Machine-learning estimates, not calculations

ML-estimated HSE06 gives a defect pair of a S dopant on an O site and a La dopant on a Sc site in C-type Sc2O3 a complex binding energy (positive if bound) for La_Sc^{×} + S_O′ + e⁻ → (La_Sc-S_O)′′ of 0.46 eV.
ML-estimated HSE06 gives a defect pair of a Ta dopant on a Hf site and a B dopant on a Zr site in HfZrO4 (space group Pc) (long-range-ordered alloy) a complex binding energy (positive if bound) for B_Zr′ + Ta_Hf^{•} → (B_Zr-Ta_Hf)^{×} of 0.53 eV.